Estimates, from a fitted model

The ML-estimated hardness of NaGe15 is 4.26 gigapascals.